Surrogate-model predictions

## ZrRh3(100) on a Ni3P(110) substrate
ML-predicted r2SCAN+rVV10 results
work of interfacial separation: 3.65 J/m^2

## PtO2(010) on a Sr2PdO3(001) substrate
ML-predicted r2SCAN+rVV10 results
work of interfacial separation: 1.27 J/m^2

## NdCd(110) on a tetragonal MoO2(100) substrate
ML-predicted r2SCAN+rVV10 results
work of interfacial separation: 2.37 J/m^2

## HfMo2(110) on a ZnTiO3(10-14) substrate
ML-predicted r2SCAN+rVV10 results
remark: this method failed a lab check: work of separation
work of interfacial separation: 3.2 J/m^2

## Hf2Si(101) on a TiAl3(112) substrate
ML-predicted r2SCAN+rVV10 results
work of interfacial separation: 3.1 J/m^2

## Pnma TlAgTe(100) on Fd-3m C(100)
ML-predicted r2SCAN+rVV10 results
work of interfacial separation: 0.66 J/m^2

## Mg(10-10) on a Ba4Sb2O(101) substrate
ML-predicted r2SCAN+rVV10 results
remark: this method failed a lab check: work of separation
work of interfacial separation: 0.78 J/m^2

## R-3m Pt3Te4(0001) on P-62m TaN(10-10)
ML-predicted r2SCAN+rVV10 results
work of interfacial separation: 1.69 J/m^2

## Ir2Si(001) on a Rb2S3(100) substrate
ML-predicted r2SCAN+rVV10 results
remark: this method failed a lab check: work of separation
work of interfacial separation: 1.51 J/m^2

## MoGe2(001) on a KAuO2(011) substrate
ML-predicted r2SCAN+rVV10 results
remark: this method failed a lab check: work of separation
work of interfacial separation: 1.8 J/m^2

## PtSi(011) on an AuSn4(001) substrate
ML-predicted r2SCAN+rVV10 results
work of interfacial separation: 1.77 J/m^2

## WB2(0001) on a RbI(110) substrate
ML-predicted r2SCAN+rVV10 results
remark: this method failed a lab check: work of separation
work of interfacial separation: 0.69 J/m^2

## Y(0001) in contact with Zr-terminated Zr2SnC(0001)
ML-predicted r2SCAN+rVV10 results
remark: this method has passed no lab check, and failed one on pairs that react
work of separation (WoS): 2.67 J/m^2

## bcc W(100) on a TaSi2(10-10) substrate
ML-predicted r2SCAN+rVV10 results
work of interfacial separation: 5.28 J/m^2

## Zr2InN(0001) on a Ta(110) substrate
ML-predicted r2SCAN+rVV10 results
work of interfacial separation: 4.24 J/m^2

## Fm-3m GeTe(100) on Fm-3m CaO(100)
ML-predicted r2SCAN+rVV10 results
work of interfacial separation: 0.45 J/m^2

## LiI(100) on a GaSb(100) substrate
ML-predicted r2SCAN+rVV10 results
work of interfacial separation: 0.44 J/m^2

## Fd-3m Bi2Sn2O7(110) on Fd-3m MgSc2S4(110)
ML-predicted r2SCAN+rVV10 results
work of interfacial separation: 1.27 J/m^2

## Au(111) in contact with TiC(001)
ML-predicted r2SCAN+rVV10 results
remark: this method has passed no lab check, and failed one on pairs that react
work of separation (WoS): 1.82 J/m^2

## Pm-3m TbMg(110) on Pmmn Cu3Sn(100)
ML-predicted r2SCAN+rVV10 results
work of interfacial separation: 2.27 J/m^2

## Rh(111) on a KCuO2(110) substrate
ML-predicted r2SCAN+rVV10 results
remark: this method failed a lab check: work of separation
work of interfacial separation: 1.27 J/m^2

## Bi2Ir2O7(111) on a RbN3(100) substrate
ML-predicted r2SCAN+rVV10 results
remark: this method failed a lab check: work of separation
work of interfacial separation: 0.63 J/m^2

## Pnma GeSe(100) on R-3m CuAlO2(01-12)
ML-predicted r2SCAN+rVV10 results
work of interfacial separation: 0.53 J/m^2

## RhSi(110) on a NbIr3(110) substrate
ML-predicted r2SCAN+rVV10 results
work of interfacial separation: 4.71 J/m^2

## ZrS(001) on a Si2N2O(110) substrate
ML-predicted r2SCAN+rVV10 results
remark: this method failed a lab check: work of separation
work of interfacial separation: 1.49 J/m^2

## Ti5Si4(001) on a Cu15Si4(100) substrate
ML-predicted r2SCAN+rVV10 results
work of interfacial separation: 3.66 J/m^2

## LiZn(100) on a cubic C(111) substrate
ML-predicted r2SCAN+rVV10 results
remark: this method failed a lab check: work of separation
work of interfacial separation: 3.38 J/m^2

## P63/mmc C(0001) on F-43m GaSb(111)B
ML-predicted r2SCAN+rVV10 results
remark: this method failed a lab check: work of separation
work of interfacial separation: 0.27 J/m^2

## Ba3As14(010) on a UO3(110) substrate
ML-predicted r2SCAN+rVV10 results
work of interfacial separation: 0.64 J/m^2

## Au(111) in contact with α-silicon nitride-structured Si3N4(10−10)
ML-predicted r2SCAN+rVV10 results
remark: this method failed its lab check
work of separation (WoS): 1.57 J/m^2

## NiTe2(0001) on a Sm(0001) substrate
ML-predicted r2SCAN+rVV10 results
work of interfacial separation: 2.15 J/m^2

## Ag3Sn(100) on a Pt2Ge3(100) substrate
ML-predicted r2SCAN+rVV10 results
work of interfacial separation: 2.08 J/m^2